Provenance: each value below was estimated by a machine-learned model emulating the named method, and none was calculated or measured. Some random noise has been added.

Next is the In_Si substitutional defect at the interface of SiGe(001) with an overlayer of HfGe (remark: an idealized interface), where ML-estimated r²SCAN puts the segregation energy (minimum dopant energy over interface sites minus its energy within the semiconductor) at about -0.1 eV.
This section concerns the (Te_O + Nᵢ) complex in InGaZnO₄ (P2/m, compositionally ordered alloy), whose binding energy of the complex for neutral defects (> 0 is attractive) in ML-estimated HSE is 0.5 eV.
[ML-estimated HSE] The pairing energy for neutral defects (> 0 is attractive) for the Pd–Zr complex (Pd_i–Zr_i) in zinc-blende Si0.5Ge0.5 (F-43m, ordered alloy phase) is 0.85 eV.
The ML-estimated HSE binding energy (positive if they attract) (between neutral defects) for the complex formed by Re at the Si position and Te at the O position (Re_Si–Te_O) in ZrSiO4 (I41/amd) is about 2.11 eV.
Modelling RhSi on SiGe(110) with the P_Si substitutional defect at the interface (remark: an idealized interface) with ML-estimated r²SCAN, one finds that the interface segregation energy (referenced to the dopant inside the semiconductor, negative if the best interface site attracts it) is -1.2 eV.
Applied to the H_i defect located at the Si(110)/VGe$_{2}$ (CrSi2 type) boundary (remark: an idealized interface), ML-estimated r²SCAN gives the interface segregation energy (referenced to the dopant inside the semiconductor, negative if the best interface site attracts it) as -1.6 eV.
This section concerns one Co atom in an interstitial position at an interface site in the V/Si(110) stack (remark: an idealized interface), whose solute segregation energy (energy with the dopant at its preferred interface site less that with it in the semiconductor) in ML-estimated r²SCAN is -2.1 eV.
Here the binding energy (neutral defects, positive means attraction) for the Hf–W complex (Hf_Zn–Wᵢ) in zinc-blende ZnSe is given by ML-estimated HSE as 1.6 eV.
Checked the ML-estimated HSE binding energy (positive if they attract) (between neutral defects) for the Ni_Ge–Sb_Ge center in germanium and got about 1.4 eV.
In this work, the binding energy Eb (neutral defects, positive if bound) for interstitial Na next to interstitial Sc in anatase TiO2 (I41/amd) at the ML-estimated HSE level is 0.5 eV.
For the E_bind (neutral defects, positive means attraction) of a scandium interstitial next to a chromium interstitial in zinc-blende GeSi (alloy with ordered site occupancy), ML-estimated HSE yields 1.22 eV.
Within ML-estimated r²SCAN, the relaxed work of adhesion for PtCoO$_{2}$(11$\bar{2}$0) (delafossite type) covered first with 9.5e14 atoms/cm² of N and then with Pd(111) (remark: not checked against measurements) comes to about 1.28 J m⁻².
Method: ML-estimated r²SCAN; property: impurity-modified work of separation; structure: an overlayer of Rh(111) on VN(001) (rock salt type) with S at a coverage of 0.25 ML at the buried interface (remark: not checked against measurements); value: 0.8 J m⁻².
[ML-estimated r2SCAN+rVV10] The relaxed separation work (lower of the values for leaving the impurity on the film or on the substrate) for Al(111)/MgB-terminated MgB$_{2}$(10$\bar{1}$4) (aluminium diboride type) with F impurities at 1.1e15 cm⁻² between film and substrate (remark: this method has passed no lab check, and failed one on pairs that react) is about 0.9 J m⁻².
As for Br on As's site next to Hf on Al's site in zinc-blende AlAs (F-43m), the association energy for neutral pair from neutral constituents (energy cost of separating the pair) with ML-estimated HSE comes out at about 0.4 eV.
ML-estimated r²SCAN segregation energy for the Sn-on-Ge substitution at the interface of Ge(110) with an overlayer of Mo$_{3}$Ge (remark: an idealized interface): -0.54 eV.
